# Approximate values from a learned model (not calculations)

[ML-r²SCAN+rVV10 with HSE06 band edges] iron(110)/yttrium fluoride (010) interface: electron barrier height = 3.6 eV
[ML-r²SCAN+U+rVV10] Mg₃MnTl₃Co₂Br₁₀Cl₅ in P2₁/c: hole mass = 2.0 mₑ
[ML-r2SCAN] KSmSi(CO₂)₄ in P2₁2₁2: high-frequency dielectric constant ε∞ = 2.7
[ML-HSE06 with spin–orbit coupling] junction between Al₀.₁₈₇₅Ga₀.₈₁₂₅As₀.₃₁₂₅Sb₀.₆₈₇₅ and InₓGa₁₋ₓAs (x = 0.5) on a (001) InP substrate (remark: this method failed a lab check): VBO (Al₀.₁₈₇₅Ga₀.₈₁₂₅As₀.₃₁₂₅Sb₀.₆₈₇₅ − In₀.₅Ga₀.₅As) = 0.5 eV
[ML-r2SCAN] Y₃Ta₆Nb₅Hg₉ in Pm3̄m, (100)-oriented surface: γ_surf = 1.5 J/m2
[ML-r²SCAN+rVV10] Bi₆Sb₃OsS₁₃ in P1: bulk modulus = 32 GPa
[ML-r2SCAN] Sr₂Ti₂As₄Pd₁₅Pt₃ in P321: ωp = 2.4 eV
[ML-r²SCAN+rVV10] film of Fm3̄m platinum(100) on I4̄2d cadmium tin phosphide (100) (remark: this method failed a lab check): ideal work of separation (W_sep) = 3.5 J/m2
[ML-r²SCAN with HSE06 band edges] CuSr₃F₈ in Pm3̄m, Fᵢ defect (remark: further charges may be stable): (−/0) acceptor level above the valence band = 1.6 eV
[an ML model of a dielectric-dependent hybrid with spin–orbit coupling] β-Al1.25In0.5Ga0.25O3/β-Al0.75In0.25GaO3 on β-Ga2O3(001) (remark: this method failed a lab check): CBO (β-Al₀.₇₅In₀.₂₅GaO₃ − β-Al₁.₂₅In₀.₅Ga₀.₂₅O₃) = 0.0 eV
[ML-r2SCAN] Nb₄SnGeO₁₂ in P2₁/c (remark: without LO-TO splitting): top zone-centre optical mode = 893 cm⁻¹
[ML-r2SCAN] Ti₆RuGa in Pm3̄: estimated band-gap energy = 0.0 eV